Surrogate-model predictions

Fd-3m ZrMo2(100) on Fm-3m LiBr(100) by estimated r2SCAN+rVV10 (remark: this method failed a lab check: work of separation) => work of separation 0.92 J/m²
cubic RhSi(110)/tetragonal BiOI(001) by estimated r2SCAN+rVV10 (remark: this method failed a lab check: work of separation) => work of separation 0.31 J/m²
tetragonal Ta3B2(100)/tetragonal Sn(110) by estimated r2SCAN+rVV10 => work of separation 2.87 J/m²
cubic NaCl(100)/cubic Li2S(110) by estimated r2SCAN+rVV10 => work of separation 0.49 J/m²
β′-TaRu(101)/cubic CoSi(100) by estimated r2SCAN+rVV10 => work of separation 4.34 J/m²
orthorhombic RuB2(110)/rutile IrO2(100) by estimated r2SCAN+rVV10 => work of separation 3.51 J/m²
hexagonal AlN(10-10)/orthorhombic Ca2Ge(100) by estimated r2SCAN+rVV10 => work of separation 1.82 J/m²
orthorhombic Ti6Ge5(011)/orthorhombic YSi(010) by estimated r2SCAN+rVV10 => work of separation 2 J/m²
hexagonal Tm(10-10)/orthorhombic GeS(100) by estimated r2SCAN+rVV10 (remark: this method failed a lab check: work of separation) => work of separation 2.81 J/m²
Pm-3m Ti3InN(111) on P3121 GaAsO4(0001) by estimated r2SCAN+rVV10 (remark: this method failed a lab check: work of separation) => work of separation 3.56 J/m²
cubic NbN(100)/rhombohedral B(01-12) by estimated r2SCAN+rVV10 (remark: this method failed a lab check: work of separation) => work of separation 2.62 J/m²
B2 TbMg(110)/cubic LuRh2(110) by estimated r2SCAN+rVV10 => work of separation 3.4 J/m²